Rough figures, taken from calculations and perturbed at random.

For the relative energy when substituting for Ge in the bulk-like region of Ge (main interface site = 0) for Zn in place of Ge or Si at the interface of Si0.5Ge0.5 on Ge(001) (1.55×10¹⁴ per cm²) (remark: the alloy is an ordered stand-in), the approximate HSE06 value is about -0.09 eV.
The table lists the approximate r2SCAN energy for Si-site substitution in the third atomic layer of Si with respect to the main interfacial site for an interfacial Al_Ge or Al_Si defect in the Ge/Si(111) heterostructure (1.95×10¹⁴ per cm²) as about 0.50 eV.
Q: What is the approximate r2SCAN relative energy when substituting for Ge in the bulk-like region of Ge (main interface site = 0) for substitutional Sb on Ge or Si sites at the Ge/Si0.25Ge0.75(001) interface (1.59×10¹⁴ per cm²) (remark: the alloy is an ordered stand-in)? A: 0.04 eV.
Based on approximate r2SCAN, the relative energy when substituting for Si in the first Si atomic layer (main interface site = 0) for Mg in place of Ge or Si at the interface of Si0.5Ge0.5 on Si(110) (1.19×10¹⁴ per cm²) (remark: another sort of site lies lower; the alloy is an ordered stand-in) is estimated at 0.27 eV.
Our approximate r2SCAN estimate of the energy for Al-site substitution in the In0.5Al0.5As interior with respect to the main interfacial site for substitutional B on the Al, Ga or In site at the In0.5Al0.5As/In0.5Ga0.5As(001) heterointerface (1.44×10¹⁴ per cm²) is 0.09 eV.
For the interfacial interstitial energy relative to the main interface site of F_i at the GaAs/Ge(001) heterointerface (1.55×10¹⁴ per cm²), approximate HSE06 yields -0.03 eV.
For Se replacing Ge or Si at the interface between Si0.75Ge0.25 and the Si(001) substrate (1.69×10¹⁴ per cm²) (remark: the alloy is an ordered stand-in), the approximate HSE06 energy for Si-site substitution in the third atomic layer of Si with respect to the main interfacial site is 0.08 eV.
At the approximate r2SCAN level, the energy for Ga-site substitution in the GaAs interior with respect to the main interfacial site for zinc substituted for aluminum or gallium at the interface between Al0.5Ga0.5As and the GaAs(001) substrate (1.56×10¹⁴ per cm²) is 0.0 eV.
Approximate r2SCAN | the Li interstitial at the interface between Ge and the Si(001) substrate (1.69×10¹⁴ per cm²) | interstitial energy in the silicon interior with respect to the main interface site | about 0.02 eV
We report the approximate r2SCAN solute energy relative to the main interface site (substituted for As, second atomic layer on the GaAs side) for the Al0.25Ga0.75As/GaAs(001) heterostructure with an interfacial As atom replaced by C (1.56×10¹⁴ per cm²) as 0.2 eV.
Checked the approximate HSE06 energy for As-site substitution in the GaAs interior with respect to the main interfacial site for tellurium substituted for arsenic or phosphorus at the interface between In0.5Ga0.5P and the GaAs(001) substrate (1.56×10¹⁴ per cm²) and got about -0.06 eV.
Entry for cadmium substituted for aluminum or gallium at the interface between Al0.25Ga0.75N and the GaN(0001) substrate (2.85×10¹⁴ per cm²): approximate HSE06 solute energy relative to the main interface site (substituted for Ga, second atomic layer on the Al0.25Ga0.75N side) = about 0.0 eV.
Turning to the InAs/GaSb(001) heterostructure with an interfacial Sb atom replaced by Bi (1.33×10¹⁴ per cm²), the approximate HSE06 energy on the Sb site in the first atomic layer of GaSb relative to the main interface site amounts to about 0.07 eV.
Within the approximate HSE06 approximation, the solute energy relative to the main interface site (substituted for Si, second atomic layer on the Si0.75Ge0.25 side) for Zn replacing Ge or Si at the interface between Si0.75Ge0.25 and the Si(001) substrate (1.69×10¹⁴ per cm²) (remark: the alloy is an ordered stand-in) takes the value -0.01 eV.
The value we adopt for the approximate r2SCAN energy for Ge-site substitution in the Si0.5Ge0.5 interior with respect to the main interfacial site of Sb replacing Ge or Si at the interface between Si0.5Ge0.5 and the Si(110) substrate (1.19×10¹⁴ per cm²) (remark: the alloy is an ordered stand-in) is 0.0 eV.
